Estimates, from a fitted model

ML-estimated elastic constant C11 [GPa]:
Gd0.08Ho0.92: 74
CGa2LuNi2: 223
KCaF3: 111
Mn2.43Fe0.47Ca0.12Bi0.396Sc1.584Ti3O12: 273
SrMg(CO3)2: 187
PrNi0.06B5.81: 461
F22O4Se5: 12.8
Ti0.8W0.2B1.97: 643